- ScAl₃ on Si (111): ML-DFT (r2SCAN) energy per unit interface area 0.9 J m-2
- A15 Ta₃Sn, Sn/Ta site exchange, charge: 0: ML-DFT (r2SCAN) energy cost of swapping two nearby atoms 0.5 eV
- C₁₀H₁₀N₅O₆V [P1̄, No. 2]: ML-r2SCAN+rVV10 predicted band-gap energy 2.3 eV
- amorphous germanium-antimony-selenium (22 at.% Ge, 16 at.% Sb and 62 at.% Se): ML-DFT (r2SCAN) (remark: a learned potential made the glass) DC dielectric constant 14